Estimates, from a fitted model

For each compound: ML-estimated Debye temperature [K]; ML-estimated volume per atom [Å³]
Li₀.₃Nb₀.₇₅Ta₀.₂₅S₂ (P6₃/mmc, no. 194) | 311, 18.15
LaCuGa | 235, 21.8
CeRhGa₄B₂ | 350, 15.25
LuNi₂Si | 356, 14.46
Ti₀.₈₆₂Nb₀.₂₃₈In₀.₀₇₂Al₀.₈₂₈ | 484, 16.81
FeH₉S₂Br₃O₂ (P2₁/c, no. 14) | 226, 14.51
Ir₀.₉Rh₀.₁ | 411, 14.06
CsSi₃CNO₇ | 413, 15.27
HoRhPb₅ | 139, 26.0
Ti₅Si₂Al | 556, 15.80
MnSb₂S₆ | 227, 22.2
P₃O₅ | 281, 15.48
Ta₀.₂₄Ti₀.₇₆Se₂ (P3̄m1, no. 164) | 221, 21.7
Ga5Rh2 | 352, 15.73
GeAlTe₂ | 198, 29.4
Co₂Mn₂CuAs₂O₂ | 286, 12.78
Sr₂Er₂Ga | 176, 34.5
Os₂Pd | 412, 14.15
LuV₆Si₆ | 621, 14.02
Cu₄PdYb (F4̄3m, no. 216) | 286, 14.56
Fe₂Ru₂O₇ | 554, 10.27
NbNiTa | 319, 15.53
Ca3Ga4Ni4 | 316, 18.31
RuCr₂ (Fd3̄m, no. 227) | 470, 12.69